Output of a DFT surrogate for possibly hypothetical materials

We ran ML-r²SCAN on a-MgSiON (28.2 at.% Mg, 16.6 at.% Si, 43.1 at.% O and 12.2 at.% N) (remark: a learned potential made the glass) and found that its formation energy is -2.47 eV/atom. We ran ML-r²SCAN on KBa$_2$TiN$_4$ (Pm) and found that its bulk modulus is 53 GPa. We ran ML-r²SCAN on SrPd$_2$Al$_2$ (P4/nmm) and found that its resistivity at 300 K is 28.4 μΩ cm. When V$_3$CrRe (I4mm) is calculated with ML-r²SCAN, the energy of formation is -0.17 eV per atom. When the (110) surface of ZnGeAs2 (I-42d) is calculated with an ML model of the study of adsorption in HSE06 (starting from r2SCAN+rVV10's structures), the adsorption energy of S by HSE06 is 0.12 eV. When Sr$_8$Ga$_{16}$S$_{31}$ (P1) is calculated with ML-r2SCAN and HSE06, the static permittivity is 12.1. We ran ML-r2SCAN+rVV10 with HSE06 band edges on Ti$_3$SiC$_2$ (10$\bar{1}$2) deposited on Li$_2$AgSb (110) (remark: this method failed a lab check) and found that its electron barrier is 0.84 eV. When the (110) surface of LiLuSi (F$\bar{4}$3m) is calculated with ML-r²SCAN, the surface energy is 1.11 J/m². We ran ML-r2SCAN+rVV10 with HSE06 band edges on Au (111) on a NaCl (110) substrate and found that its electron barrier is 3.57 eV. When the (210) surface of La$_3$CSb (Pm$\bar{3}$m) is calculated with ML-r2SCAN+rVV10, the surface energy is 0.96 J/m². When Sc$_4$NiAuSb$_2$ (Pm) is calculated with ML-r²SCAN, the energy of formation is -0.86 eV per atom. We ran an ML model of a learned potential on amorphous Y46Al32Si11Ta11 oxide and found that its density is 4.73 g/cm³.